- Cu2GeS3 (space group Cc), interstitial Co: an ML model of the study of a defect (r²SCAN, against HSE06's band edges) (remark: further charges may be stable) defect's formation energy in mid-gap, under the growth that favours it 2.25 eV